Within ML-r²SCAN with HSE06 band edges, the point defect N_O in SrGa2Ge2O8 (P21/c, #14) (remark: further charges may be stable) is found to have a trap level Et − Ev (1−/0) of 3.1 eV.
The point defect V_Ag in Na2AgO2 (Immm, #71) was studied in ML-r²SCAN with HSE06 band edges (remark: further charges may be stable), where its trap level Et − Ev (1−/0) equals 1.1 eV.
Within ML-r²SCAN with HSE06 band edges, the point defect S_F in HgSb2F9 (C2, #5) (remark: further charges may be stable) is found to have a trap level Et − Ev (1−/0) of 1.7 eV.
Within ML-r²SCAN with HSE06 band edges, the point defect F_S in Cu6TaVS8 (P-4m2, #115) (remark: further charges may be stable) is found to have a trap level Et − Ev (1−/0) of 2.0 eV.
Within ML-r²SCAN with HSE06 band edges, interstitial N in LaAl7N8 (Cm) (remark: further charges may be stable) is found to have a trap level Et − Ev (1−/0) of 2.2 eV.
Si on B's site in BaAl2O(BO3)2 (R32) was studied in ML-r²SCAN with HSE06 band edges (remark: further charges may be stable), where its trap level Et − Ev (1−/0) equals 4.5 eV.
The point defect Pb_Bi in Bi2Si3O9 (P63/m, #176) was studied in ML-DD-RSH-CAM (remark: further charges may be stable), where its trap level Et − Ev (1−/0) equals 1.9 eV.
Ag on S's site in PaTl2AgP4Se3S4 (R3m) was studied in ML-hybrid DFT (HSE06) (remark: further charges may be stable), where its trap level Et − Ev (1−/0) equals 1.2 eV.